A fitted model's guesses for materials that may not exist:

Mn3CrS8 [R-3m] was studied in ML-HSE06, where its estimated band gap equals 0.00 eV. the Y₀.₅La₀.₅ScO₃/NaSbO₃ interface (substrate: GdScO₃(001)) was studied in an ML model of a dielectric-dependent hybrid + spin-orbit coupling (remark: this method failed a lab check), where its hole barrier from the first layer into the second equals 0.66 eV. Within ML-RPBE, Pt₅Zr₆ (001) [#71] is found to have an adsorption energy of H by RPBE of -0.63 eV. non-crystalline Fe₆₆Hf₁₈B₁₆ was studied in ML-r2SCAN (remark: a learned potential made the glass), where its density equals 9.46 g/cm³. Within ML-r2SCAN with HSE06's shift, Si₀.₆₄B₀.₂₈Zr₀.₀₈O₁.₄₂N₀.₂₉ glass (remark: a learned potential made the glass; this method failed a lab check) is found to have an estimated Tauc gap of 4.99 eV. Within ML-r2SCAN+rVV10, SiO₂–Ga₂O₃ glass (73.4 mol% SiO₂, 26.6 mol% Ga₂O₃) (remark: a learned potential made the glass) is found to have a Young's modulus of 66 GPa. Within ML-RPBE, the (001) surface of Ti3AuSb5 [P21/m] is found to have an adsorption energy of H by RPBE of 0.22 eV. Si₀.₅Mg₀.₄₁Ti₀.₀₉O₀.₉₃N₀.₄₄ glass was studied in ML-r2SCAN (remark: a learned potential made the glass), where its estimated gap with tail states equals 2.36 eV. Y₃GaO₆ [#36] was studied in ML-r2SCAN, without spin-orbit coupling, over all directions, where its mean electron mass equals 0.51 electron masses. Within ML-r2SCAN, ThCa₂H₂ [#191] is found to have a shear modulus of 18.2 GPa. SrNi₂C₂ [#139] was studied in ML-r2SCAN, where its bulk modulus equals 116 GPa. Within ML-r2SCAN+rVV10, a NiAl(110) coating on Mg-ended KMgF₃(001) (cubic perovskite structure) (remark: this method failed a lab check) is found to have a work of separation of 0.51 J/m². Mo(110) on LaPO4(001) (monazite structure) was studied in ML-r2SCAN+rVV10 (remark: this method failed a lab check), where its work of separation equals 1.14 J/m². Within ML-r2SCAN+rVV10, Sc₃Zn₃Ge₄Te₁₅Pb₅ [#63] is found to have a bulk modulus of 42.2 GPa. Cs₂KHgCl₅ [#36] was studied in ML-HSE06, where its estimated band gap equals 3.83 eV. ThPt₂ (100) [#227] was studied in ML-RPBE, where its adsorption energy of H by RPBE equals -0.53 eV. Within ML-r2SCAN, YPd₃ on GaN(101̄0) is found to have an interface energy of 0.93 J/m². Within ML-r2SCAN, Sc₄Mn₆NiIr [#12] is found to have a plasma frequency of 1.83 eV. Within ML-r2SCAN, a neutral thallium-site vacancy (V_Tl) in Sm₅TlSi₂ [#140] (Tl-rich regime) is found to have a defect formation energy of 2.70 eV. Within ML-r2SCAN+D3, Si₃₆Sb₂₉Te₂₄Ga₁₁ glass (remark: a learned potential made the glass) is found to have an estimated gap without tail states of 1.18 eV. Within ML-r2SCAN with HSE06 band edges, RhSn on c-BN(110) (remark: this method failed a lab check) is found to have an electron barrier of 2.70 eV. Within ML-r2SCAN, a solid solution of palladium in gold at a temperature of 650 K is found to have a free energy of segregation to grain boundaries of -0.06 eV. Zr₂TiGe₂ (111) [#127] was studied in an ML model of the study of adsorption in HSE06+D4 (starting from r2SCAN's structures), where its adsorption energy of CH3 by HSE06+D4 equals -0.57 eV. Within an ML model of the study of a defect (r2SCAN, against HSE06's band edges, with one trapped carrier's self-interaction removed), a zinc dopant on a gallium site (Zn_Ga) in Ga₂Se₃ [#9] (remark: further charges may be stable) is found to have a defect's formation energy in mid-gap, under the growth that favours it of 0.18 eV. Within ML-r2SCAN+rVV10 with HSE06 band edges, trigonal TiS₂(0001) on rhombohedral MgB₉N(0001), lattice match 2 is found to have a valence offset (film less substrate) of 0.84 eV. Within ML-RPBE, CuAuZn₅ (101) [#115] is found to have an adsorption energy of N by RPBE of 1.18 eV. Mg₈In (113) [#12] was studied in ML-r2SCAN, where its work function equals 3.82 eV. a Sb(0001) coating on Sr-ended SrMoO₃(001) (cubic perovskite structure) was studied in ML-r2SCAN+rVV10 (remark: this method failed a lab check), where its work of separation equals 0.80 J/m². Within ML-r2SCAN+rVV10, a neutral arsenic-site vacancy (V_As) in Al₇Si₄As₇ [#156] (As-rich regime) is found to have a defect formation energy of 3.85 eV. Within ML-r2SCAN, Mg₃Pt₅Ni (112̄1) [#189] is found to have a surface energy of 1.54 J/m². Within ML-r2SCAN with HSE06's shift, Sr₀.₈₆Zn₀.₁₄O₀.₄₈N₀.₃₅ glass (remark: a learned potential made the glass; this method failed a lab check) is found to have an estimated Tauc gap of 2.30 eV. monoclinic ZrO₂(111̄) with a rutile-type IrO₂(110) overlayer was studied in ML-r2SCAN+rVV10 (remark: this method failed a lab check), where its work of separation equals 2.00 J/m².